{"compound": "KBaBSe3", "space_group": "C2/m, monoclinic", "method": "ML-r2SCAN+rVV10", "m_h* [mₑ]": 1.0}